Values estimated by a neural network (not calculations)

At the ML-r²SCAN with HSE06 band edges level, hydrogen in an interstitial position (H_i) in calcium zirconium oxide (CaZrO3) (space group I4/mcm) (under the most favorable growth conditions for the defect) (remark: further charges may be stable) shows a ΔHf (EF = E_VBM + Eg/2) of 0.77 eV.
According to ML-DFT (r2SCAN), the (100) facet of Fe1 Ni1 Sn1 (space group Cmcm) has a work function φ of 4.53 eV.
According to ML-DFT (r2SCAN), a neutral missing carbon atom (Va_C) in C7 V8 (space group P4332) (C-rich limit) has a ΔEf of 0.75 eV.
At the ML-hybrid DFT (HSE06) level, O4 Sc1 Se1 (space group P21/c) shows an estimated VBM–CBM gap of 5.39 eV.
According to ML-DFT (r2SCAN), the interface between TiIr and c-BN (110) has a γ_int of 2.91 J/m^2.
At the ML-DFT (r2SCAN) level, As2 Rh1 V1 Zr3 (space group P-62m) shows an estimated VBM–CBM gap of 0.00 eV.
According to ML-r²SCAN+rVV10 with HSE06 band edges, the Mg (0001) (P63/mmc)/SrBi2O4 (100) (C2/m) interface (remark: this method failed a lab check) has an Ec − EF at the interface of 0.65 eV.
At the ML-DFT (r2SCAN) level, In1 La1 O5 Zn2 (space group P63/mmc) shows a clamped-ion dielectric permittivity ε(∞) of 4.17.
At the ML-DFT (r2SCAN) level, the interchange of one Au atom and one B atom in Au1 B6 Na5 Nd4 O18 (space group Cm) (charge: 0) shows an E_f (close antisite pair) of 3.08 eV.
According to ML-r²SCAN+D3, Sb22Te3Se67Ga8 glass (remark: a learned potential made the glass) has an energy of formation per atom of -0.16 eV atom⁻¹.
At the ML-DFT (r2SCAN) level, the interface between HfNi2Si2 and AlSb (110) shows a γ_int of 1.17 J/m^2.
At the ML-hybrid DFT (HSE06) level, Ce1 K1 Na1 O3 (space group C2/c) (remark: without LO-TO splitting) shows a maximum zone-center phonon frequency (no LO-TO splitting) of 568 cm^-1.
According to ML-r²SCAN+rVV10, 49.2Al2O3–20.3B2O3–30.5ZrO2 glass (mol%) (remark: a learned potential made the glass) has a Young's modulus of 127 GPa.
According to ML-r²SCAN with HSE06's shift, glassy Ge32Ga10Ta58 (remark: a learned potential made the glass; this method failed a lab check) has an estimated Tauc gap energy ET of 2.69 eV.
At the ML-r²SCAN+rVV10 with HSE06 band edges level, RuAl(110) on LaGaO3(100) (orthorhombic perovskite structure) shows an Ec − EF at the interface of 1.93 eV.
At the ML-r²SCAN+rVV10 level, the baddeleyite-structured HfO2 (111)/Tl (0001) interface (remark: this method failed a lab check) shows a W_sep of 0.47 J/m^2.